Estimates, from a fitted model

# ML-estimated forbidden gap [eV]; ML-estimated isotropic shear modulus [GPa]; ML-estimated total thermal conductivity [W/(m K)]; ML-estimated Debye temperature [kelvins]
In0.41Ga1.59HgSe4 | 1.87, 20.1, 1.03, 200
ZrZnCu3C3 | 1.19, 64, 12.5, 400
B2ZnSe4 [Fd-3m] | 2.62, 40.9, 6.0, 330
CsZn2Br3 [Cmcm] | 4.21, 7.1, 0.56, 130
EuAs2Mg2 | 1.17, 37.0, 4.72, 310
Fe0.17Zr0.96Ti0.04Se2 | 0.37, 27.1, 1.62, 240
ScNiO3 | 0.68, 78, 6.0, 590
SbTeRh0.2Tl0.8 | 0.33, 19.1, 0.56, 160
K0.87CdNi0.13CO3F | 4.81, 25.9, 1.81, 340
Mg3Sr2(SiS4)3 | 3.73, 23.3, 1.34, 330
Mn0.37Zn0.63S | 3.26, 26.0, 4.09, 310
W0.05S0.95O2 | 2.97, 6.6, 2.88, 210
Sr2NbFeO6 | 2.12, 77, 3.41, 480
Sn3P0.92I0.08O5F [P21/c] | 3.50, 15.1, 1.50, 220
Cs2Ga2SnS6 | 2.89, 11.7, 0.86, 190
Sn2SbTe1.7Se0.3I3 | 1.20, 10.3, 0.400, 140
YbZn1.5Cd0.5Sb2 | 0.37, 22.6, 1.73, 200
Y2Se3 | 2.22, 25.8, 2.59, 250
SrO3H4 | 6.30, 21.0, 2.81, 390
GeS0.53Te0.47 | 0.87, 15.4, 1.00, 200
Ge3.85Si0.15Se9 | 2.21, 11.6, 1.60, 180
RbCl0.8Br0.2 | 7.70, 7.4, 1.99, 160
Au0.25Mo0.75C18O2F15 | 2.02, 5.9, 2.23, 230
Si0.2Ge0.8O2 | 5.52, 35.4, 6.4, 420